Compound, Space group, Case, Theory, Remark, Transition level above valence band (+1/0) [eV]
Sb2W2O11, R-3m, vacant O site, ML-DD-RSH-CAM, further charges may be stable, 3.9
Mo10Ag6O33, P-1, N on the O site, ML-r2SCAN with HSE06 band edges, further charges may be stable, 0.5
Nb6Gd2K3TeO21, Cm, vacant O site, ML-r2SCAN with HSE06 band edges, further charges may be stable, 1.4
Ba3SiO5, I4/mcm, Cl on O's site, ML-r2SCAN with HSE06 band edges, further charges may be stable, 4.7
CrRu2Si, Fm-3m, P on the Cr site, ML-HSE06, further charges may be stable, 0.7
HfCu2Te3, C2/m, Au on the Cu site, ML-HSE06, further charges may be stable, 0.0
Ca3SiO5, P4/nmm, F on O's site, ML-r2SCAN with HSE06 band edges, further charges may be stable, 5.4
Mg2GaSbN4, Pmn21, Ni on Ga's site, ML-HSE06, further charges may be stable, 0.1
Sn2Ag2Al2PoSe3S8, Imma, H in an interstitial position, ML-DD-RSH-CAM, further charges may be stable, 1.1
GeS2 (germanium disulphide), I41/acd, As on the S site, ML-DD-RSH-CAM, further charges may be stable, 1.4
Cd2MgS3, Imm2, Tb on the Cd site, ML-r2SCAN with HSE06 band edges, further charges may be stable; 4f levels left out, 2.8
BaGe2O5 (barium digermanate), Pbam, O interstitial, ML-r2SCAN with HSE06 band edges, further charges may be stable, 1.2
YPO4, I41/amd, Se on P's site, ML-HSE06, further charges may be stable, 4.0
Cd2SO6H2, C2/c, F on the O site, ML-r2SCAN with HSE06 band edges, further charges may be stable, 4.0
C9H10N2O, P-1, C interstitial, ML-r2SCAN with HSE06 band edges, further charges may be stable, 1.3
PtMgSr3O6, R-3c, C on the O site, ML-r2SCAN with HSE06 band edges, further charges may be stable, 1.6